# Estimates from a network trained on simulations for real and hypothetical materials (not simulated directly)

ML-r2SCAN predicts that SmPd2Bi (Fm-3m) has a Drude plasma frequency of 3.69 eV.
ML-r2SCAN gives Sc4ZnFe4Pd24 (Cm) a Drude plasma frequency of 2.98 eV.
ML-r2SCAN predicts that ZrFe2Al5 (No. 67) has a Drude plasma frequency of 2.49 eV.
ML-r2SCAN predicts that Ca2NdCu (No. 99) has a Drude plasma frequency of 2.74 eV.
ML-r2SCAN predicts that Co2Pd2IrPt2 (C2/m) has a Drude plasma frequency of 4.25 eV.
ML-r2SCAN gives TiNi2Ge2 (P4/mmm) a Drude plasma frequency of 3.98 eV.
ML-r2SCAN predicts that U16In7Ru16Pt (No. 141) has a Drude plasma frequency of 1.44 eV.
ML-r2SCAN gives RhZrGe (No. 129) a Drude plasma frequency of 3.49 eV.
ML-r2SCAN predicts that TaNb2Co9 (No. 166) has a Drude plasma frequency of 2.53 eV.
ML-r2SCAN+rVV10 gives Ba2FeGeRuRh (P-4m2) a Drude plasma frequency of 1.90 eV.
ML-r2SCAN+U predicts that Ba4Nb3VO12 (No. 229) has a Drude plasma frequency of 2.06 eV.
ML-r2SCAN gives Ir2VGe (No. 123) a Drude plasma frequency of 4.14 eV.
ML-r2SCAN predicts that Co6RhPd (No. 225) has a Drude plasma frequency of 6.27 eV.
ML-r2SCAN predicts that Y2ZrNi9 (No. 166) has a Drude plasma frequency of 2.70 eV.
ML-r2SCAN predicts that TaV4W3 (Pmmm) has a Drude plasma frequency of 6.69 eV.
ML-r2SCAN predicts that Ba4Pt2O (I4/mmm) has a Drude plasma frequency of 2.39 eV.
ML-r2SCAN predicts that Cr3Al2Ge4 (No. 139) has a Drude plasma frequency of 2.67 eV.
ML-r2SCAN gives YbAg6F12 (No. 148) a Drude plasma frequency of 0.50 eV.
ML-r2SCAN predicts that Y8CrCo15 (No. 47) has a Drude plasma frequency of 2.02 eV.
ML-r2SCAN+rVV10 gives Ca2Mn3Sb3 (P-62m) a Drude plasma frequency of 1.23 eV.
ML-r2SCAN predicts that Pa2B4C (No. 71) has a Drude plasma frequency of 3.56 eV.
ML-r2SCAN+rVV10 gives Ba2Eu3MgCu6Sb6 (No. 164) a Drude plasma frequency of 1.43 eV.
ML-r2SCAN gives Cu9Ni27Pd8Rh4 (No. 161) a Drude plasma frequency of 4.01 eV.
ML-r2SCAN gives ZrPd5Al4 (No. 123) a Drude plasma frequency of 6.27 eV.